Calculated results with some random noise added

{"formula": "wurtzite GaN", "sg": "P63mc", "case": "Cd on Ga's site next to interstitial F", "xc": "approximate HSE06", "remark": "Cd_Ga–F_i(+1) can rearrange into a lower defect; Cd_Ga–F_i can rearrange into a lower defect", "transition level above valence band (+1/0) [eV]": -0.01}
{"formula": "monoclinic hafnium dioxide", "case": "Ti interstitial migration, 4+ charge state", "xc": "approximate r2SCAN", "migration barrier (along [1 0 1]) [eV]": 2.29}
{"formula": "SiC", "sg": "P63mc", "case": "Se migration by the vacancy mechanism, 4H, on Si's site, paired with a vacancy of Si, charge +1, unpaired electrons: 1", "xc": "approximate r2SCAN", "migration barrier (within the (0 0 1) plane) [eV]": 5.86}
{"formula": "wurtzite AlN", "sg": "P63mc", "case": "B on Al's site", "xc": "approximate HSE06", "transition level above valence band (+1/0) [eV]": 0.58}
{"formula": "zinc-blende gallium(III) arsenide", "case": "complex of Zn incorporated on the Ga sublattice and Mg incorporated on the Ga sublattice", "xc": "approximate HSE06", "remark": "Mg_Ga–Zn_Ga(-1) may not be converged", "binding energy (positive if they attract) (Mg_Ga(-1) + Zn_Ga(-1) + h⁺ → Mg_Ga–Zn_Ga(-1)) [eV]": 0.09}
{"formula": "Al2O3", "sg": "R-3c", "case": "W migration by the interstitial mechanism, corundum, charge +2, unpaired electrons: 2", "xc": "approximate r2SCAN", "remark": "1 of the search's elastic bands or relaxations gave no result, which could hide a lower path", "migration barrier (along [0 0 1]) [eV]": 3.97}
{"formula": "monoclinic ZrO2", "sg": "P21/c", "case": "Ti on Zr's site next to Y on Zr's site", "xc": "approximate HSE06", "remark": "the host may rearrange around Ti_Zr–Y_Zr(+1)", "transition level above valence band (+1/0) [eV]": 0.14}
{"formula": "diamond (carbon)", "case": "complex of interstitial C and a substitutional Mg dopant", "xc": "approximate HSE06", "binding energy (positive if they attract) (Mg_C(-2) + C_i(0) → Mg_C–C_i(-2)) [eV]": 2.95}
{"formula": "β-gallia", "sg": "C2/m, No. 12", "case": "complex of Zn incorporated on the Ga sublattice and Ge incorporated on the Ga sublattice", "xc": "approximate HSE06", "binding energy (positive if they attract) (Ge_Ga(+1) + Zn_Ga(0) → Ge_Ga–Zn_Ga(+1)) [eV]": 0.74}
{"formula": "ordered Hf₀.₅Zr₀.₅O₂", "sg": "Pc, No. 7", "case": "complex of an O vacancy and Si incorporated on the Hf sublattice, long-range-ordered alloy", "xc": "approximate HSE06", "remark": "some electrons of Si_Hf(-2) may be the host's own", "binding energy (positive if they attract) (Si_Hf(-2) + v_O(0) → Si_Hf–v_O(-2)) [eV]": 0.83}
{"formula": "alpha-quartz SiO2", "sg": "P3221", "case": "Zr on Si's site next to interstitial Cu", "xc": "approximate HSE06", "remark": "the host may rearrange around Zr_Si–Cu_i(-1); the host may rearrange around Cu_i(-1)", "binding energy (positive if they attract) (Zr_Si(0) + Cu_i(-1) → Zr_Si–Cu_i(-1)) [eV]": 1.35}
{"formula": "IGZO", "sg": "P2/m, No. 10", "case": "complex of Sn incorporated on the Ga sublattice and Li incorporated on the Zn sublattice, long-range-ordered alloy", "xc": "approximate HSE06", "transition level above valence band (+1/0) [eV]": 0.19}